## AgCa2Ir4Si3 (P-4m2, #115)
ML-DFT (r2SCAN) results
hydrostatic bulk modulus: 156 GPa

## Ca4Co2Ir4Sr2Zn3 (C222, #21)
ML-DFT (r2SCAN) results
hydrostatic bulk modulus: 61 GPa

## CaMg2Pd9 (R-3m)
ML-DFT (r2SCAN) results
hydrostatic bulk modulus: 128 GPa

## F5Li (P21, #4)
ML-r2SCAN+U+rVV10 results
hydrostatic bulk modulus: 14 GPa

## Al3AuLa2Sn2 (P3m1, #156)
ML-DFT (r2SCAN) results
hydrostatic bulk modulus: 68 GPa

## As4Mn2RuTi (P2/m, #10)
ML-DFT (r2SCAN) results
hydrostatic bulk modulus: 101 GPa

## InMgO4Rh (P4122, #91)
ML-DFT (r2SCAN) results
hydrostatic bulk modulus: 172 GPa

## InIrO6Pt2 (C2/c, #15)
ML-DFT (r2SCAN) results
hydrostatic bulk modulus: 201 GPa

## Y4InSiNi3Ge5 (P-6)
ML-DFT (r2SCAN) results
hydrostatic bulk modulus: 103 GPa

## Au2La4Rh (C2/m, #12)
ML-DFT (r2SCAN) results
hydrostatic bulk modulus: 43 GPa

## Ca2Ge2InLi (P4/mmm, #123)
ML-DFT (r2SCAN) results
hydrostatic bulk modulus: 47 GPa

## Ga3Ni12Sn (P4/mmm, #123)
ML-DFT (r2SCAN) results
hydrostatic bulk modulus: 199 GPa